compound & space group & functional & remark & top optical phonon [cm-1] \\
\hline
Lu2ScGaO6 & P21/c, monoclinic & ML-HSE06 & without LO-TO splitting & 675 \\